Values estimated by a neural network for real and hypothetical materials.

1. elemental bismuth (R3̄m), Ag as a dilute alloying solute: ML-r2SCAN+rVV10 solution enthalpy referenced to the pure solute element 1.09 eV
2. Ru alloyed with Ta (T = 600 K): ML-r2SCAN grain-boundary segregation free energy ΔG_seg -0.26 eV
3. VWO₄ (P2/c): ML-r2SCAN CBM effective mass 2.60 mₑ
4. V3NbC4 (P-6m2): ML-r2SCAN estimated electronic band gap 0.00 eV
5. Cu₂SiSe₃ (P1), hydrogen interstitial (Hᵢ): an ML model of the study of a defect (r2SCAN, against HSE06's band edges) (remark: further charges may be stable) defect formation energy E_f (EF at midgap, most favorable chemical potentials) 1.36 eV
6. Ru₈Ge₃ (C2/m): ML-PBEsol rigidity modulus 127 GPa
7. Zr/Ge(110) interface: ML-r2SCAN with HSE06 band edges (remark: this method failed a lab check) φBn 0.59 eV
8. a-SiO₂/a-HfO₂ heterostructure with a ternary oxide interlayer of 50 cation% In and 50 cation% Na: ML-r2SCAN (remark: a learned potential made the glass; this method failed a lab check; the HfO2 is largely crystalline) threshold-voltage change (ΔVTH) -0.976 V
9. Fe₅₃As (R32): ML-r2SCAN bulk modulus 164 GPa
10. Fm-3m Ir(111) on I4/mcm Ni2B(110), fit 3: ML-r2SCAN+rVV10 (remark: this method failed a lab check) work of interfacial separation 4.85 J/m2
11. Be(0001) on a VB(101) substrate: ML-r2SCAN+rVV10 (remark: this method failed a lab check) work of separation (WoS) 3.71 J/m2
12. Y2SeS2 (Immm), at 300 K: ML-r2SCAN isotope-pure lattice thermal conductivity (LTC) 7.6 W/m·K
13. SrBaPSe (R3m): ML-r2SCAN and r2SCAN+rVV10 high-frequency dielectric constant 5.63
14. amorphous Si9In6Te85: ML-r2SCAN+rVV10 (remark: a learned potential made the glass) energy of formation 0.03 eV/atom
15. monoclinic BiVO₄(010)/tetragonal AlInP₂(100) [zincblende (110)] stack: ML-r2SCAN+rVV10 with HSE06 band edges valence band offset Ev(BiVO₄) − Ev(AlInP₂) -2.11 eV
16. Sm₃Pd₇Ga₄ (Immm): ML-r2SCAN rigidity modulus 39.4 GPa
17. TiCu₃Sn₃Ge₄Pd (I4̄): ML-r2SCAN estimated electronic band gap 0.00 eV
18. MgNb₆O₁₆ (Cm), neutral oxygen vacancy defect (Vac_O), oxygen chemical potential at its upper limit: ML-r2SCAN+U formation energy 4.42 eV
19. (311) Cu₆HgSnS₈ surface (F4̄3m): ML-RPBE DFT-RPBE adsorption energy E_ads of H -0.54 eV
20. Y₂MgZrO₆ (P2₁/c): ML-r2SCAN (remark: without LO-TO splitting) top zone-centre optical mode 679 cm^-1
21. cobalt(IV) fluoride (P2₁/c): ML-r2SCAN+U effective mass (holes) 16.2 mₑ
22. amorphous As40Si8Se52: an ML model of a learned potential mass density ρm 3.96 g/cm^3
23. amorphous SiO2/HfO2 with an oxide layer of 50% Eu and 50% Rb: ML-r2SCAN (remark: a learned potential made the glass; this method failed a lab check; the HfO2 is largely crystalline) threshold-voltage change (ΔVTH) -1.302 V
24. Pt₂Ge/GaSb(110) interface: ML-r2SCAN interface energy E_int 0.09 J/m2